Surrogate-model predictions

wurtzite aluminum nitride (#186), manganese–boron defect pair (MnAl–BAl); ML-estimated DFT-HSE06 (remark: shallow levels aren't counted); charge-state transition level (2+/1+) referenced to the VBM 0.84 eV
silicon-I, platinum–germanium defect pair (PtSi–GeSi); estimated DFT-HSE06 (remark: shallow levels aren't counted); charge-state transition level (2+/1+) referenced to the VBM 0.01 eV
wurtzite gallium nitride, chlorine–strontium defect pair (Cl_i–Sr_Ga); surrogate DFT-HSE06 (remark: shallow levels aren't counted); charge-state transition level (0/1-) referenced to the VBM 2.8 eV
4H-silicon carbide, vanadium incorporated on the silicon sublattice adjacent to titanium incorporated on the silicon sublattice; ML-DFT-HSE06 (remark: shallow levels aren't counted); charge-state transition level (1+/0) referenced to the VBM 1.06 eV
hafnium silicate (#141), tin–germanium defect pair (SnHf–GeSi); ML-estimated DFT-HSE06 (remark: shallow levels aren't counted); charge-state transition level (1+/0) referenced to the VBM 0.23 eV
ferroelectric orthorhombic hafnium oxide, iron–aluminum defect pair (Fe_i–Al_Hf); ML-predicted DFT-HSE06 (remark: shallow levels aren't counted); charge-state transition level (0/1-) referenced to the VBM 4.06 eV
α-alumina (#167), hafnium–iron defect pair (HfAl–FeAl); ML-predicted DFT-HSE06 (remark: shallow levels aren't counted); charge-state transition level (2+/1+) referenced to the VBM 0.69 eV
cubic zinc sulfide, silicon–sodium defect pair (SiS–NaZn); ML-estimated DFT-HSE06 (remark: shallow levels aren't counted); charge-state transition level (2-/3-) referenced to the VBM 2.95 eV